A fitted model's guesses for materials that may not exist (not calculations).

When Rh2Ge on β-Ga2O3(-201) is calculated with ML-r2SCAN, the interfacial energy is 1.68 J/m^2.